About these data: all values are estimated by a machine-learned model of the named method and are neither calculated nor measured. Some random noise has been added.

With the ML-r²SCAN+rVV10 functional, the work of separation (relaxed separated slabs minus the joined interface, per unit area, with the impurity on its preferred side) for the vanadium(110)-on-pentatitanium trisilicide (10-10) interface carrying Cr at a dose of 7.9e14 cm^-2 (remark: this method has passed no lab check, and failed one on pairs that react) works out to 4.2 J m⁻².
The predicted relaxed separation work (lower of the values for leaving the impurity on the film or on the substrate) for the tungsten(110)/diniobium carbide (0001) junction incorporating 3/4 ML of O (remark: not checked against measurements), using ML-DFT (r2SCAN), is about 1.8 J m⁻².
What does ML-DFT (r2SCAN) give for the work of separation after relaxation of the silver(001)/hafnium carbide (001) interface after the addition of 5.6 atoms of B per square nanometre (remark: not checked against measurements)? 1.76 J m⁻².
Turning to tin(100) on niobium nitride (001) with an amount of N equivalent to 1.20 ML trapped beneath the film (remark: this method has passed no lab check, and failed one on pairs that react), the ML-r²SCAN+rVV10 work of separation after relaxation amounts to 0.46 J m⁻².
Turning to bismuth(0001) on platinum silicide (111) with O at 1.14 monolayer coverage trapped beneath the film (remark: this method has passed no lab check, and failed one on pairs that react), the ML-r²SCAN+rVV10 relaxed work of separation (cost per unit area of detaching the film, with the impurity on the more favourable face) amounts to 0.5 J m⁻².
We report the ML-r²SCAN+rVV10 interfacial work of separation for titanium(0001) on aluminum fluoride (10-10) with H at a dose of 6.7e14 cm^-2 between them (remark: this method failed a lab check: a work of adhesion's change between two substrates) as about 1.28 J m⁻².
Our ML-r²SCAN+rVV10 estimate of the interfacial work of separation for a layer of titanium aluminide (101) on a substrate of tetragonal zirconia-type hafnium oxide (001) with H at an areal density of 3.9 nm^-2 sandwiched between them (remark: this method failed a lab check: a work of adhesion's change between two substrates) is 1.6 J m⁻².
This section concerns the interface between rhodium(111) and lanthanum oxyorthosilicate (100) containing 0.59 ML of B (remark: this method failed a lab check: a work of adhesion's change between two substrates), whose work of adhesion (energy per area to part the interface into relaxed surfaces, leaving the impurity where the energy is lower) in ML-r²SCAN+rVV10 is 2.2 J m⁻².
The ML-r²SCAN+rVV10 prediction for the work of separation of the interface between titanium nitride (001) and Ti-ended titanium diboride (0001) containing 11.6 B atoms per square nanometre (remark: this method has passed no lab check, and failed one on pairs that react) is about 3.08 J m⁻².
Note that the ML-r²SCAN+rVV10 interfacial work of separation (both surfaces relaxed, impurity retained by the one that binds it more strongly) for the chromium(110)/vanadium nitride (110) junction incorporating O at an areal density of 9.8 nm^-2 (remark: this method has passed no lab check, and failed one on pairs that react) is 1.8 J m⁻².
Checked the ML-r²SCAN+rVV10 interfacial work of separation (both surfaces relaxed, impurity retained by the one that binds it more strongly) for the tungsten(110)/aluminum fluoride (01-12) stack with 0.90 ML of N between the layers (remark: this method failed a lab check: a work of adhesion's change between two substrates) and got 0.7 J m⁻².
For the thallium(0001)/molybdenum disilicide (001) stack with 6.8 atoms of C per square nanometre between the layers (remark: this method has passed no lab check, and failed one on pairs that react), the ML-r²SCAN+rVV10 work of adhesion (energy per area to part the interface into relaxed surfaces, leaving the impurity where the energy is lower) is about 1.1 J m⁻².
Going by ML-r²SCAN+rVV10, the relaxed separation work (lower of the values for leaving the impurity on the film or on the substrate) for aluminum(111)/strontium fluoride (110) with H at an areal density of 2.8 nm^-2 between film and substrate (remark: this method failed a lab check: a work of adhesion's change between two substrates) should be 0.6 J m⁻².
